Estimated by a model fitted to DFT

With ML-predicted HSE06 hybrid DFT, we obtain for an As dopant on a Si site adjacent to a Zn dopant on a C site in 3C-SiC a binding energy (positive if they attract) (between neutral defects) of 2.49 eV.

Calculations on Na at an interstitial site adjacent to Ni at an interstitial site in diamond cubic Si with ML-predicted HSE06 hybrid DFT yield a binding energy (positive if they attract) (between neutral defects) of 0.06 eV.

With estimated HSE06 hybrid DFT, we obtain for a N dopant on an O site adjacent to Fe at an interstitial site in low quartz (SiO₂) (remark: shallow levels aren't counted) a transition level above valence band (+1/0) of 3.72 eV.

Calculations on a Sc dopant on a Hf site adjacent to a Si dopant on a Hf site in monoclinic HfO₂ with estimated HSE06 hybrid DFT (remark: shallow levels aren't counted) yield a transition level above valence band (+2/+1) of 0.26 eV.

With ML-HSE06 hybrid DFT, we obtain for a Ba dopant on an Al site adjacent to a Ge dopant on an Al site in alpha-Al₂O₃ (R3̄c) (remark: shallow levels aren't counted) a transition level above valence band (+1/0) of 1.23 eV.

Calculations on interstitial Ni next to interstitial vanadium (V, which isn't a vacancy) in wurtzite AlN (P63mc) with surrogate HSE06 hybrid DFT (remark: shallow levels aren't counted) yield a transition level above valence band (+5/+4) of 0.29 eV.

Calculations on a W dopant on a Ga site adjacent to Cr at an interstitial site in wurtzite GaN with ML-estimated HSE06 hybrid DFT yield a binding energy (positive if they attract) (W_Ga(0) + Cr_i(0) → W_Ga–Cr_i(0)) of 1.38 eV.

Calculations on a Ba dopant on a Zr site adjacent to a Ta dopant on a Zr site in monoclinic ZrO₂ with ML-predicted HSE06 hybrid DFT (remark: shallow levels aren't counted) yield a transition level above valence band (+1/-1) of 1.43 eV.

Calculations on a Cl dopant on an O site adjacent to a Nb dopant on a Ga site in beta-Ga₂O₃ with ML-HSE06 hybrid DFT yield a binding energy (positive if they attract) (Fermi level at the conduction band's bottom) of -0.03 eV.

Calculations on a Cd dopant on a Ga site adjacent to an O antisite on the Zn site in InGaZnO₄ (P2/m) (an ordered alloy) with ML-predicted HSE06 hybrid DFT yield a binding energy (positive if they attract) (between neutral defects) of 1.82 eV.

With estimated HSE06 hybrid DFT, we obtain for F at an interstitial site adjacent to the O self-interstitial in bixbyite In₂O₃ a binding energy (positive if they attract) (Fermi level at the host's own trapped hole's level) of 0.09 eV.